Estimates for ideal, clean interfaces

Formula  Method  Remark  Result
Fd-3m HfW2(111) on P-3m1 HfTe2(0001)  ML-estimated r²SCAN+rVV10  -  work per unit area to separate the interface into two free surfaces 1.92 J m⁻²
rhenium diboride-structured ReB2(11−20) covered by In(101)  ML-estimated r²SCAN+rVV10  this method has passed no lab check, and failed one on pairs that react  reversible work per unit area to separate the interface into two free surfaces 2.57 J m⁻²
Pm-3m KMgF3(110) on top of Pnma CaSnO3(100)  ML-estimated r²SCAN+rVV10  -  work per unit area to separate the interface into two free surfaces 2.14 J m⁻²
rock salt-structured ScN(001) covered by Ag(111)  ML-estimated r²SCAN+rVV10  this method failed its lab check  reversible work per unit area to separate the interface into two free surfaces 1 J m⁻²
Pm-3m LuMg(100) on top of P6/mmm TaB2(0001)  ML-estimated r²SCAN+rVV10  -  work per unit area to separate the interface into two free surfaces 4.59 J m⁻²
I4/mmm MoSi2(001) on top of Cmcm YGe3(010)  ML-estimated r²SCAN+rVV10  -  work per unit area to separate the interface into two free surfaces 2.66 J m⁻²
P4/mmm BaNb4O6(001) on top of Im-3m Li(110)  ML-estimated r²SCAN+rVV10  -  work per unit area to separate the interface into two free surfaces 1.78 J m⁻²
P21212 As2SO6(001) on top of P63/mmc BaAgP(10-12)  ML-estimated r²SCAN+rVV10  -  work per unit area to separate the interface into two free surfaces 0.8 J m⁻²